Estimates, from a fitted model

# ML-estimated phonon thermal conductivity [W/(m K)]; ML-estimated volume per atom [Å^3]; ML-estimated Debye temperature [K]; ML-estimated formation enthalpy [eV/atom]; ML-estimated Young's modulus [GPa]
As3Bi2Se9 (space group P-1, No. 2): 0.67, 26.5, 170, -0.17, 34.7
Cu3K4S8Sr3: 1.32, 24.5, 265, -1.36, 49.0
Mo0.2769Al0.6461Zr0.038B2: 13.7, 8.66, 868, -0.33, 395
Cr3SbSnTe7: 1.10, 27.2, 186, -0.32, 53
As2Mg2Yb: 3.98, 23.1, 309, -1.07, 96
RbCd4Ga5Te12: 0.96, 32.4, 162, -0.52, 36.1
Nb0.768Yb0.032CoSb: 3.54, 17.77, 366, -0.37, 187
Ag2HgS4Sn: 0.389, 24.3, 183, -0.30, 39.6
Nb6V2Ni2Sn7: 3.79, 18.37, 327, -0.25, 183
BaCd2N2 (space group P-3m1, No. 164): 4.33, 17.54, 310, -0.25, 120
CrLiSe2: 2.03, 18.20, 286, -1.02, 79
AlPtRu2: 8.5, 13.82, 360, -0.41, 290
Hf0.95Y0.05V6Al6: 12.1, 15.06, 521, -0.32, 214
BeCr2MgS8Zn3: 4.97, 18.08, 366, -1.06, 96
As10Be3Mo2Si3: 11.0, 17.92, 363, -0.25, 134
K2V6S6: 5.6, 18.58, 314, -1.18, 70
Be0.92V0.08P2: 28.3, 15.83, 627, -0.41, 152
Ag0.96InZn0.04Se2: 0.488, 27.1, 170, -0.47, 38.0
RbSe (space group I4/mcm, No. 140): 0.68, 39.6, 147, -1.09, 19.0
AsFeSn: 3.39, 17.83, 319, -0.13, 138
AgAlTeS: 0.74, 24.8, 214, -0.66, 50
Ge0.9292Sn0.0808Se: 1.11, 23.7, 214, -0.29, 42.5
Nb0.8075Ta0.0425CoSb (space group F-43m, No. 216): 3.77, 17.70, 363, -0.35, 188
Ga3GeSbTe7: 0.86, 30.9, 180, -0.33, 42.7
RbSrPS4: 0.80, 26.9, 219, -1.38, 29.6
OReS: 37.1, 13.84, 421, -1.00, 242